Values estimated by a neural network for possibly hypothetical materials (not first-principles results).

Compound	Space group	System	Theory	Remark	Result
rhombohedral LiPb₃O₆ (01-15)	R3, #146	-	ML-DFT-r2SCAN	-	work function 5.56 eV
monoclinic SrZn₅O₆	C2/m, #12	-	ML-PBE0	-	electronic permittivity 4.05
Ca4N2HBr	R-3m	(10-14) surface	ML-DFT-r2SCAN	-	ionization energy 3.63 eV
Mg₂La on Ga₂AsP(001)	-	-	ML-DFT-r2SCAN	-	interface energy -1.37 J/m²
TlNb6Te3S5	P-6	-	ML-r2SCAN+rVV10	-	estimated band gap 0.00 eV
Co8NiPd	P4/m	(121) surface	ML-DFT-r2SCAN	-	work function 4.93 eV
Be/ZrO₂ interface, with 7 O/nm² at the interface	-	-	ML-DFT-r2SCAN	a learned potential made the glass	unrelaxed work of separation 3.45 J/m²
cubic La₈Si₇Ni₃Pd₁₆ (100)	Fm-3m, #225	-	ML-DFT-r2SCAN	-	surface energy 1.26 J/m2